# Learned estimates of DFT results for known or invented materials (not first-principles results)

Crystal, Space group, Theory, Electron band mass [m₀]
La3UO6Cl3, P63/m, ML-r²SCAN, 8